Estimates, from a fitted model

ML-estimated energy gap [electron volts]
potassium gallium telluride (K3GaTe3), 2.23
cesium iron cobalt selenide (Cs0.8Fe1.36Co0.24Se2), 0.71
YSnGeAs3, 0.54
K3Yb3Zn4As8O30, 3.45
BaSi5.7Na0.3P2, 1.18
copper indium manganese telluride (Cu0.94InMn0.06Te2), 1.02
dysprosium niobium bismuth oxide (DyNb2BiO8), 3.47
cesium hafnium tungsten oxide (CsHfWO6), 3.60
strontium cadmium sulfide (Sr0.23Cd0.77S), 2.48
CdCu2TeSe4, 1.00
Ag0.67Cu2.33PSe4, 1.44
RbGeSb, 0.66
cerium rhenium oxide (Ce2ReO5), 1.18
NaIn0.94Al0.06Se2 [R-3m], 2.61
RuSCl, 1.10
aluminum manganese nitride (Al0.37Mn0.63N), 1.65
praseodymium zirconium sulfide (Pr2ZrS5), 1.68
Tl4PbS3, 0.85
rubidium holmium oxide (RbHo5O8), 5.28
YCu2P2S6, 2.32
K3NaGe3Se8, 2.29
TmFe2BiO6, 1.82
K0.9Rb0.1InMo2O8, 3.98
Co1.95Ni0.05NCl [Pna21, #33], 1.98